# Values estimated by a neural network for real and hypothetical materials (not first-principles results)

ML-DFT-r2SCAN run on Ca3Pb2O7 (space group Imm2) finished: max. polar LO freq. = 633 cm-1
ML-DFT-r2SCAN run on triclinic MgGa2SiAs3 (space group #2) finished: max. polar LO freq. = 417 cm-1
ML-DFT-r2SCAN run on orthorhombic BaNiO2 (space group #62) finished: max. polar LO freq. = 679 cm-1
ML-r2SCAN+rVV10 and r2SCAN run on orthorhombic Mg2PBr (space group #33) finished: max. polar LO freq. = 446 cm-1
ML-r2SCAN and r2SCAN+rVV10 run on rhombohedral CsYS2 (space group #166) finished: max. polar LO freq. = 306 cm-1
ML-r2SCAN and r2SCAN+rVV10 run on monoclinic TlSbP2S6 (space group #4) finished: max. polar LO freq. = 651 cm-1
ML-r2SCAN+rVV10 and r2SCAN run on Cs2Mo2W4S9O4 (space group Pm-3) finished: max. polar LO freq. = 734 cm-1
ML-DFT-r2SCAN run on rhombohedral Li2Ga4FeO8 (space group #166) finished: max. polar LO freq. = 723 cm-1
ML-r2SCAN+rVV10 and r2SCAN run on trigonal Cr2PbO8 (space group #164) finished: max. polar LO freq. = 1070 cm-1
ML-r2SCAN and r2SCAN+rVV10 run on monoclinic Ag2CdSnTeSe3 (space group #8) finished: max. polar LO freq. = 233 cm-1
ML-DFT-r2SCAN run on C10H3Cl6NO (space group P1) finished: max. polar LO freq. = 3215 cm-1
ML-r2SCAN and r2SCAN+rVV10 run on BaSrZnAsP (space group Cmc21) finished: max. polar LO freq. = 288 cm-1